Neural-network predictions for materials that may not exist (not calculations):

the CuSe2/InP(001) interface was studied in ML-r²SCAN with HSE06 band edges (remark: this method failed a lab check), where its Schottky barrier Φn equals 0.42 eV.